Neural-network predictions for materials that may not exist (not first-principles results).

We ran ML-r²SCAN on Fe0.71B0.17Ca0.12 glass (remark: a learned potential made the glass) and found that its formation energy is 0.1 eV/atom.
When amorphous Hf66Nb24Mg10 oxynitride with 50% N is calculated with ML-r²SCAN+rVV10 (remark: a learned potential made the glass), the formation energy is -2.5 eV/atom.
When Mg0.52Al0.39In0.09Ox glass is calculated with ML-r²SCAN+rVV10 (remark: a learned potential made the glass), the formation energy is -2.9 eV/atom.
When amorphous Zn32Hf32In25Cu11 oxide is calculated with ML-r²SCAN+rVV10 (remark: a learned potential made the glass), the formation energy is -2.4 eV/atom.
When Te0.38Ta0.36S0.26 glass is calculated with ML-r²SCAN+rVV10 (remark: a learned potential made the glass), the formation energy is -0.5 eV/atom.
When amorphous Mg77Ag23 oxide is calculated with ML-r²SCAN+rVV10 (remark: a learned potential made the glass), the formation energy is -2.3 eV/atom.
We ran ML-r²SCAN on Fe0.42B0.35W0.12Ti0.11 glass (remark: a learned potential made the glass) and found that its formation energy is -0.1 eV/atom.
When Ni0.46N0.46La0.08 glass is calculated with ML-r²SCAN (remark: a learned potential made the glass), the formation energy is -0.1 eV/atom.
When Sn0.52Si0.36In0.12Ox glass is calculated with ML-r²SCAN+rVV10 (remark: a learned potential made the glass), the formation energy is -2.1 eV/atom.
We ran ML-r²SCAN+rVV10 on Se0.43As0.42Ge0.09Sb0.06 glass (remark: a learned potential made the glass) and found that its formation energy is 0.0 eV/atom.
We ran ML-r²SCAN+rVV10 on aluminum tantalum lanthanum oxynitride glass (Al0.61Ta0.36La0.03O0.691N0.779) (remark: a learned potential made the glass) and found that its formation energy is -2.2 eV/atom.
We ran ML-r²SCAN+rVV10 on Hf0.7Ca0.17Al0.13Ox glass (remark: a learned potential made the glass) and found that its formation energy is -3.6 eV/atom.
When amorphous Si87Ge13 oxynitride with 19% N is calculated with ML-r²SCAN+rVV10 (remark: a learned potential made the glass), the formation energy is -2.4 eV/atom.
When amorphous Co26P41B27Sc6 is calculated with ML-r²SCAN (remark: a learned potential made the glass), the formation energy is -0.2 eV/atom.
When silicon tantalum oxynitride glass (Si0.82Ta0.18O1.067N0.682) is calculated with ML-r²SCAN+rVV10 (remark: a learned potential made the glass), the formation energy is -2.1 eV/atom.
We ran ML-r²SCAN+rVV10 on Zn0.5Si0.27Al0.23Ox glass (remark: a learned potential made the glass) and found that its formation energy is -2.4 eV/atom.